Estimated by a model fitted to DFT

compound  method  remark  ideal work of separation [J/m2]
P-31m Ta2N (0001) on top of P-3m1 BaMg2P2 (0001)  ML-estimated r2SCAN+rVV10  this method failed a lab check: work of separation  2.3
WSi-terminated W5Si3 (110) with a Pb (001) overlayer  ML-estimated r2SCAN+rVV10  this method has passed no lab check, and failed one on pairs that react  2.1
O-terminated PdCoO2 (0001) with a TiN (001) overlayer  ML-estimated r2SCAN+rVV10  this method has passed no lab check, and failed one on pairs that react  3.6
Im-3m V (110) on top of Fm-3m TaN (100)  ML-estimated r2SCAN+rVV10  -  4.1
I41/amd LuPO4 (110) on top of F-43m BeS (110)  ML-estimated r2SCAN+rVV10  -  1.3
P6322 Ni3N (0001) on top of P63/mmc Mg (0001)  ML-estimated r2SCAN+rVV10  -  3
Mo-terminated MoB2 (0001) with a Nb (110) overlayer  ML-estimated r2SCAN+rVV10  this method has passed no lab check, and failed one on pairs that react  5.1
WB (110) with a Rh (001) overlayer  ML-estimated r2SCAN+rVV10  this method has passed no lab check, and failed one on pairs that react  4.9
Pnnm CrB4 (101) on top of Pm-3m ZrRu (110)  ML-estimated r2SCAN+rVV10  -  4
Im-3m Mo (111) on top of R-3m RbYS2 (10-11)  ML-estimated r2SCAN+rVV10  this method failed a lab check: work of separation  1.1
Pm-3m YbHg(110) on Pnma YFeO3(100)  ML-estimated r2SCAN+rVV10  this method failed a lab check: work of separation  2.1
Cmcm NiB (010) on top of R-3m LiRhO2 (10-14)  ML-estimated r2SCAN+rVV10  this method failed a lab check: work of separation  2.7
Fm-3m ThGe (100) on top of Im-3 IrAs3 (100)  ML-estimated r2SCAN+rVV10  this method failed a lab check: work of separation  1.9
Pm-3m TiRu(111) on C2/c BiO2(100)  ML-estimated r2SCAN+rVV10  this method failed a lab check: work of separation  4.6
P-3m1 PtSe2 (0001) on top of F-43m CuBr (110)  ML-estimated r2SCAN+rVV10  this method failed a lab check: work of separation  0.2
F-43m NbRuSb (110) on top of R-3 Ba2BiSbO6 (11-20)  ML-estimated r2SCAN+rVV10  -  2.2